Surrogate-model predictions for real and hypothetical materials:

compound & space group & theory & remark & result \\
\hline
Na-Mg-Bi compound NaMgBi & #129 & ML-DFT (r2SCAN) & - & optical permittivity ε$_{opt}$ 10.2 \\
non-crystalline 53.8B$_{2}$O$_{3}$·17.1Al$_{2}$O$_{3}$·18.8GeO$_{2}$·10.3SiO$_{2}$ & - & ML-r2SCAN+rVV10 & a learned potential made the glass & Young's modulus (Y) 41.4 GPa \\